Task: estimate the ML-r2SCAN+rVV10 result for In(101) on Ru-ended RuSi(111) (caesium chloride structure) (remark: this method failed a lab check).
Answer: W_sep 2.08 J/m2